Neural-network predictions for known or invented materials (not simulated directly):

| crystal | space group | theory | G-modulus [GPa] |
|---|---|---|---|
| La3Zn4TcIr | No. 166 | ML-r2SCAN | 28 |
| GdBiO3 | No. 148 | ML-r2SCAN | 30 |